Machine-learning estimates, not calculations

SnO [P4/nmm], Cr interstitial [+2], tetragonal | ML-r2SCAN | migration barrier: 0.79 eV
ZrSiO4, S on O moving with a neighbouring V_O in charge state +2, zircon-type | ML-predicted HSE06 | migration barrier: 2.46 eV
CaF2, Au_i in the +2 charge state, fluorite-type | ML-estimated HSE06 | kinetic barrier to long-range diffusion: 1.96 eV
α-Al2O3, Cr_int [+2] | ML-estimated r2SCAN | migration energy: 3.7 eV